Estimated by a model fitted to DFT

Compound & Functional & Remark & W_sep [J/m2] \\
\hline
Pnma Ni2Si(100) on Pnma CsPbBr3(010) & estimated r2SCAN+rVV10 & this method failed a lab check: work of separation & 1.15 \\
P6/mmm LaGa2(10-11) on Pnma LaAsTe(001) & estimated r2SCAN+rVV10 & this method failed a lab check: work of separation & 1.18 \\
R-3m Ti5Al2C3(0001) on I4/mcm Co2B(110) & estimated r2SCAN+rVV10 & - & 5.03 \\
tetragonal Mo2B(001)/rhombohedral BiI3(0001) & estimated r2SCAN+rVV10 & this method failed a lab check: work of separation & 1.43 \\
cubic Ti3AlC(100)/cubic CoSi2(110) & estimated r2SCAN+rVV10 & - & 3.38 \\
film of Re(0001) on ScB2(10−11) & estimated r2SCAN+rVV10 & this method has passed no lab check, and failed one on pairs that react & 3.89 \\
tetragonal W5Si3(100)/orthorhombic Sr3GeO(100) & estimated r2SCAN+rVV10 & this method failed a lab check: work of separation & 1.48 \\
cubic Rb2O(100)/SiO2(001) (P41212) & estimated r2SCAN+rVV10 & - & 3.72 \\
cubic YMg(111)/hexagonal MoTe2(0001) & estimated r2SCAN+rVV10 & this method failed a lab check: work of separation & 1.11 \\
cubic Mo(100)/cubic KCl(100) & estimated r2SCAN+rVV10 & this method failed a lab check: work of separation & 0.46 \\
monoclinic Cu6Sn5(001)/monoclinic Pd7Se2(10-1) & estimated r2SCAN+rVV10 & - & 2.64 \\
W(100) (Im-3m)/cubic ThP(100) & estimated r2SCAN+rVV10 & - & 3.17 \\
monoclinic Ni3Sn4(20-1)/hexagonal Pt2B(0001) & estimated r2SCAN+rVV10 & - & 3.01 \\
tetragonal CoPt(001)/trigonal Tm2O2S(0001) & estimated r2SCAN+rVV10 & this method failed a lab check: work of separation & 2.04 \\
tetragonal TaP(101)/cubic Fe(100) & estimated r2SCAN+rVV10 & - & 4.11 \\
hexagonal MnSb(10-10)/orthorhombic PdS2(001) & estimated r2SCAN+rVV10 & this method failed a lab check: work of separation & 0.37 \\